These notes report only estimates from a machine-learned model of what the named methods would give, not calculations or measurements. Some random noise has been added.

Next is the Cu_i defect directly beside Sc occupying one Ti site in anatase TiO2, where surrogate HSE06 puts the association energy (energy released on pairing, with all species neutral) at about 3.56 eV.
Within surrogate HSE06, the binding energy (cost of moving the two defects far apart, all species neutral) for a defect pair in LaAlO3 (R-3c) with the Al interstitial next to an interstitial Al atom comes to about 0.0 eV.
Question: For interstitial F sitting between the amorphous Y0.8Sr0.2O1.4 film and the Si(001) surface (remark: an idealized interface; a learned potential made the glass), what is the dopant segregation energy (best interface site relative to the semiconductor interior, negative if the interface is preferred) in surrogate r2SCAN? Answer: -2.2 eV.
[surrogate HSE06] The complex binding energy (sum of the two neutral formation energies minus that of the neutral pair) for the nearest-neighbour configuration of the Te_O substitutional defect and interstitial Al in monoclinic ZrO2 is -0.33 eV.
The surrogate HSE06 result for the pair binding strength (energy by which the neutral pair lies below its separate neutral constituents) of a pair of adjacent defects in GeO2 (P42/mnm) comprising the Cd_Ge substitutional defect and the Te-on-O substitution is 2.8 eV.
Within surrogate HSE06, the pair stabilization energy (energy saved by combining two neutral defects into a neutral complex) for a vacancy left by a missing Zr atom next to one As atom in place of a host Zr atom in zircon, ZrSiO4 comes to about 4.7 eV.
The surrogate r2SCAN number for the film-substrate work of separation (including relaxation, with the impurity remaining on the surface where it is more stable) of the interface between Ir(001) and Al2O3(0001) (corundum structure) containing S at 10.2 atoms per nm² (remark: not checked against measurements) is 0.3 J/m².
[surrogate HSE06] The neutral binding energy (referenced to the two isolated neutral defects, positive if pairing is favoured) for the 1NN complex of Ca substituting for Si with Sn occupying one Si site in Si is 0.4 eV.
For reference, the surrogate r2SCAN interface segregation energy (lowest-energy interface site minus semiconductor bulk site) for a single Au interstitial at the interface of Au (fcc) on Si(110) (remark: an idealized interface) is -2.3 eV.
Entry for a layer of TiAl(101) on a substrate of olivine-type BeAl2O4(101) with O at a coverage of 0.44 ML sandwiched between them (remark: not checked against measurements): surrogate r2SCAN work of separation after relaxation = 1.57 J/m2.
In the surrogate r2SCAN description of CuAu(101) on TiSi2(010) (C49 structure) with 3.2 atoms of Si per square nanometre where the two meet (remark: not checked against measurements), the work of separation is about 2.1 J/m2.
